{"compound": "CuZrNiB amorphous alloy (atomic ratio Cu:Zr:Ni:B = 52:25:12:11)", "method": "ML-DFT-r2SCAN", "remark": "a learned potential made the glass", "mean coordination": 11.7}